ML estimates for real and hypothetical materials.

We ran ML-r²SCAN on Sr4Zr8Sc3N3O20 (space group Cmcm, No. 63) and found that its hole mass is 2.24 m_e.
When K5(PO4)F2 (space group Amm2, No. 38) is calculated with ML-r²SCAN, the hole mass is 8.4 m_e.
We ran ML-r2SCAN+U on TiCO3 (space group C2/c, No. 15) and found that its hole mass is 7.2 m_e.
When Rb2Pb2Se3 (space group I213, No. 199) is calculated with ML-r2SCAN+rVV10, the hole mass is 0.52 m_e.
We ran ML-r2SCAN+U on Cd5Y13O30 (space group Cm, No. 8) and found that its hole mass is 7.5 m_e.
When Na6MgBr8 (space group Fm-3m) is calculated with ML-r2SCAN+rVV10, the hole mass is 3.14 m_e.
We ran ML-r²SCAN on Zn2ZrON2 (space group P63mc, No. 186) and found that its hole mass is 1.30 m_e.
When Be2Ni9B2Te3O23 (space group C2/c) is calculated with ML-r²SCAN, the hole mass is 10.3 m_e.
We ran ML-r2SCAN+U on PFe(BO3)2 (space group R-3) and found that its hole mass is 8.4 m_e.
We ran ML-r2SCAN+rVV10 on K2NaBP2 (space group C2/m, No. 12) and found that its hole mass is 1.77 m_e.
We ran ML-r²SCAN on Sr(H2PO2)2 (space group P-1, No. 2) and found that its hole mass is 4.6 m_e.
We ran ML-r2SCAN+U+rVV10 on VO(HSO4)·4H2O (space group P-1, No. 2) and found that its hole mass is 15.8 m_e.
When SrScGaF6 (space group P312, No. 149) is calculated with ML-r²SCAN, the hole mass is 3.15 m_e.
When HIn(IO3)4 (space group P-1, No. 2) is calculated with ML-r2SCAN+rVV10, the hole mass is 4.7 m_e.
When K4CrO4 (space group P-1, No. 2) is calculated with ML-r2SCAN+U, the hole mass is 14.3 m_e.
When K4SnAs2F14 (space group P-1, No. 2) is calculated with ML-r²SCAN, the hole mass is 19.7 m_e.
When K3Sn5Br3F10 (space group Cmcm, No. 63) is calculated with ML-r2SCAN+rVV10, the hole mass is 1.93 m_e.
When Cs3TlHf2O6 (space group Ama2, No. 40) is calculated with ML-r²SCAN, the hole mass is 2.60 m_e.
When RbNiCl3 (space group P63/mmc, No. 194) is calculated with ML-r2SCAN+rVV10, the hole mass is 3.3 m_e.
We ran ML-r²SCAN on PbBiCu4AsS6 (space group Pmc21, No. 26) and found that its hole mass is 1.24 m_e.
When Ge8Se9S6 (space group P-1, No. 2) is calculated with ML-r2SCAN+rVV10, the hole mass is 2.47 m_e.
We ran ML-r2SCAN+U on K2UI2Br4 (space group C2/m, No. 12) and found that its hole mass is 8.0 m_e.
When KLiO (space group P4/nmm, No. 129) is calculated with ML-r2SCAN+rVV10, the hole mass is 2.92 m_e.
When Sr4Fe4WN11O2 (space group P2, No. 3) is calculated with ML-r2SCAN+U, the hole mass is 3.7 m_e.